Machine-learning estimates, not calculations

Within estimated DFT (r2SCAN), the O–vacancy pair moving on the C sublattice in 3C-SiC in No. 216 (-2 charge state) is found to have a migration barrier of 4.37 eV.

Within ML-predicted hybrid DFT (HSE06), P on O's site next to interstitial Fe in rutile GeO2 in P42/mnm is found to have a binding energy Eb (energy released on pairing) for P_O⁵⁺ + Feᵢ²⁺ -> (P_O-Feᵢ)⁷⁺ of -1.92 eV.

Mn interstitial migration in ordered ferroelectric HfZrO₄ in No. 7 (+1 charge state) was studied in ML-DFT (r2SCAN), where its migration barrier equals 2.04 eV.

Within surrogate hybrid DFT (HSE06), a pair made of a C atom occupying an O lattice site and a Ge atom occupying a Ti lattice site in rutile TiO₂ is found to have a binding energy Eb (energy released on pairing) for C_O⁴⁺ + Ge_Ti⁰ -> (C_O-Ge_Ti)⁴⁺ of 0.57 eV.